Estimates, from a fitted model

Columns: ML-estimated thermal conductivity k [W/m·K]; ML-estimated characteristic Debye temperature [K]; ML-estimated compression modulus [GPa]; ML-estimated hardness [gigapascals]; ML-estimated volume per atom [Å³ per atom]
CsSrSbS4: 0.83 180 19.6 1.20 30.4
In2Zn3S2: 2.15 240 51 2.00 21.5
Bi2Rb3I6H3: 0.376 110 11.2 0.70 35.7
Pd0.81Ni0.19: 77 300 187 1.30 14.10
AgBiSe1.6Te0.4: 0.427 170 55 0.60 25.9
BaGeSe3: 0.71 180 27.8 1.95 29.6
Sc0.32Yb1.68Si2O7: 3.97 510 153 10.7 12.33
Zn0.9Mg0.1Se: 5.3 270 63 1.62 23.0
TiF6: 2.21 280 12.2 1.73 13.75
V22O54 (space group P2/m): 4.08 450 68 5.6 12.52
K0.75Rb0.25I (space group Pm-3m): 1.50 120 12.0 0.104 45.5
NiHoAs: 5.4 320 109 5.6 17.81
Ga2CdGeSe6 (space group R3): 1.02 220 39.5 3.41 25.6
SnBeAs2: 11.1 350 70 6.0 21.8
MoAg2Te3: 1.12 140 26.4 1.52 27.1
Al2CoSe4: 3.33 250 43.0 3.40 23.0